These calculated values have been blurred a little, so none is exact

Q: What does approximate HSE06 give for Mg at a site normally held by Si and Si on the C sublattice side by side in 4H-SiC in P63mc?
A: The binding energy (positive if they attract) (between neutral defects) is 1.33 eV.

Q: What does approximate HSE06 give for sulfur on the oxygen site paired with a Li_i interstitial in alpha-quartz SiO2 (remark: the host may rearrange around S_O–Li_i(0))?
A: The binding energy (positive if they attract) (between neutral defects) is 0.02 eV.

Q: What does approximate HSE06 give for a nearest-neighbor pair of N replacing an O atom and Ca replacing a Ga atom in monoclinic Ga2O3 (remark: Ca_Ga–N_O(+1) has rearranged away from the named sites; the host may rearrange around Ca_Ga–N_O(+1))?
A: The binding energy of the complex formed via Ca_Ga(-1) + N_O(+2) → Ca_Ga–N_O(+1) is 1.32 eV.

Q: What does approximate HSE06 give for the Si_As-Zn_Ga pair in zinc-blende GaAs?
A: The binding energy, neutral complex from neutral partners is 0.24 eV.

Task: estimate the approximate HSE06 result for the Al-on-Zn substitution paired with a single N atom replacing O at nearest-neighbour distance in InGaZnO4 in P2/m (an ordered alloy).
Answer: pair binding energy for a Fermi level at the conduction band's bottom 0.4 eV

Q: What does approximate HSE06 give for the O vacancy beside La in place of one Zr atom in monoclinic ZrO2 in P21/c?
A: The energy gain upon La_Zr(0) + v_O(+2) → La_Zr–v_O(+2) is 0.72 eV.

Q: What does approximate HSE06 give for C on the O sublattice in the first coordination shell of Mg at a site normally held by Hf in HfO2 in Pca21?
A: The complex binding energy for total charge +1 is 2.55 eV.

Q: What does approximate HSE06 give for Si on Ge's site next to interstitial H in quartz-type GeO2?
A: The binding energy (positive if they attract) (between neutral defects) is -0.06 eV.

Q: What does approximate HSE06 give for Al at a Hf site next to Ga replacing a Hf atom in HfZrO4 in Pc (an ordered alloy) (remark: the host may rearrange around Al_Hf–Ga_Hf(0); the host may rearrange around Al_Hf(+1); the host may rearrange around Ga_Hf(+1))?
A: The binding energy for E_F pinned at the host's own trapped hole's level is 1.39 eV.

Q: What does approximate HSE06 give for H at an interstitial site and one H atom in an interstitial position side by side in hexagonal BN (remark: H_i–H_i(+2) is lower with its parts further apart)?
A: The binding energy of the +2 complex is -1.15 eV.

Q: What does approximate HSE06 give for a Mg_Al substitution next to N on the O site in rhombohedral LaAlO3 in R-3c (remark: Mg_Al–N_O(0) is lower with its parts further apart)?
A: The binding energy for all-neutral constituents is 0.81 eV.

Task: estimate the approximate HSE06 result for As in place of one Si atom next to Ga in place of one Si atom in zinc-blende SiGe (an ordered alloy) (remark: As_Si–Ga_Si(0) can rearrange into a lower defect).
Answer: binding energy (positive if they attract) (As_Si(+1) + Ga_Si(-1) → As_Si–Ga_Si(0)) 0.33 eV